Predictions of a model fitted to DFT for materials that may not exist (not calculations)

Calculations on tin strontium hafnium silicon oxide glass (Sn$_{0.64}$Sr$_{0.16}$Hf$_{0.11}$Si$_{0.09}$O$_{1.84}$) with ML-r²SCAN (remark: a learned potential made the glass) yield a static k value of 14.

Calculations on Mg$_2$BO$_3$F (Pnma, no. 62) with ML-r2SCAN+rVV10 yield a G-modulus of 65 GPa.